Estimates for ideal, clean interfaces

At the ML-estimated r²SCAN+rVV10 level, Pm-3m PdCu3(110) on Pnma NiGe(001) shows a work of separation of 3.15 J/m².
At the ML-estimated r²SCAN+rVV10 level, CdAs₂(110) on CuBSe₂(110) shows a work of separation of 0.52 J/m².
At the ML-estimated r²SCAN+rVV10 level, NiSi₂(111) on Ir(100) shows a work of separation of 4.69 J/m².
According to ML-estimated r²SCAN+rVV10, Ru₅Si₃(110) on ZrOS(110) (remark: this method failed a lab check: work of separation) has a work of separation of 2.01 J/m².
At the ML-estimated r²SCAN+rVV10 level, Pm-3m RuAl(110) on Pm-3m LaPd3(100) shows a work of separation of 3.56 J/m².
According to ML-estimated r²SCAN+rVV10, P63/mmc SrIn2P2(0001) on Fm-3m ThO2(111) has a work of separation of 0.77 J/m².
According to ML-estimated r²SCAN+rVV10, VP(101̄0) on SiC(100) (F4̄3m) (remark: this method failed a lab check: work of separation) has a work of separation of 4.49 J/m².
At the ML-estimated r²SCAN+rVV10 level, Pt₂Ge(101̄1) on HfC(100) shows a work of separation of 2.95 J/m².
According to ML-estimated r²SCAN+rVV10, I4/mmm VNi3(112) on Pm-3m PrHg(110) has a work of separation of 2.95 J/m².
According to ML-estimated r²SCAN+rVV10, Fe(110) on Ti₃AlC₂(0001) has a work of separation of 4.75 J/m².
At the ML-estimated r²SCAN+rVV10 level, Mg(0001) on TmAu(111) shows a work of separation of 1.77 J/m².
According to ML-estimated r²SCAN+rVV10, ErSb(100) on Ti₃InN(100) has a work of separation of 2.74 J/m².
According to ML-estimated r²SCAN+rVV10, β-Co(110) on Pd(111) has a work of separation of 4.03 J/m².
At the ML-estimated r²SCAN+rVV10 level, NdTe(100) on TiTc(110) shows a work of separation of 2.41 J/m².
At the ML-estimated r²SCAN+rVV10 level, the Mo₅Si₃(101)/Cu(001) interface (remark: this method has passed no lab check, and failed one on pairs that react) shows a work of separation of 3.57 J/m².
According to ML-estimated r²SCAN+rVV10, LiAlGe(110) on RbHoSe₂(101̄4) has a work of separation of 0.71 J/m².
According to ML-estimated r²SCAN+rVV10, Rh₂O₃(100) on Li₃N(101̄0) has a work of separation of 3.19 J/m².
According to ML-estimated r²SCAN+rVV10, Pt(110) on SrS₂(112) (remark: this method failed a lab check: work of separation) has a work of separation of 2.04 J/m².
At the ML-estimated r²SCAN+rVV10 level, TmIn₃(100) on Ti₂GaN(101̄1) shows a work of separation of 2.24 J/m².
At the ML-estimated r²SCAN+rVV10 level, KYS₂(101̄4) on MoSe₂(0001) shows a work of separation of 0.32 J/m².
At the ML-estimated r²SCAN+rVV10 level, Ag(111) on NaMgAs(001) (remark: this method failed a lab check: work of separation) shows a work of separation of 0.64 J/m².
At the ML-estimated r²SCAN+rVV10 level, ZnGa₂Se₄(100) on hexagonal GaN(112̄0) shows a work of separation of 0.42 J/m².
At the ML-estimated r²SCAN+rVV10 level, PtCoO₂(0001) on hexagonal ZnS(101̄0) [4H polytype] (remark: this method failed a lab check: work of separation) shows a work of separation of 2.58 J/m².
According to ML-estimated r²SCAN+rVV10, Fe₃Si(110) on Sm₂O₂Te(103) (remark: this method failed a lab check: work of separation) has a work of separation of 1.63 J/m².
According to ML-estimated r²SCAN+rVV10, MgPd(100) on Gd₂BiO₂(001) has a work of separation of 2.82 J/m².
At the ML-estimated r²SCAN+rVV10 level, LaSn₃(110) on ScAl₃(100) shows a work of separation of 1.55 J/m².
According to ML-estimated r²SCAN+rVV10, Li₃NbO₄(110) on AlAs(110) has a work of separation of 0.79 J/m².
According to ML-estimated r²SCAN+rVV10, MgAg(110) on Ca₃Ti₂O₇(100) (remark: this method failed a lab check: work of separation) has a work of separation of 1.08 J/m².
According to ML-estimated r²SCAN+rVV10, AuSn(101̄1) on Lu(0001) has a work of separation of 3.15 J/m².
According to ML-estimated r²SCAN+rVV10, Ta(110) on Cu₂ZnSnS₄(100) (remark: this method failed a lab check: work of separation) has a work of separation of 2.96 J/m².
At the ML-estimated r²SCAN+rVV10 level, Fm-3m HoS(100) on Pm-3m SrTiO3(100) (remark: this method failed a lab check: work of separation) shows a work of separation of 2.58 J/m².
According to ML-estimated r²SCAN+rVV10, Pa-3 RuTe2(111) on P-421m BaTe3(100) has a work of separation of 1.04 J/m².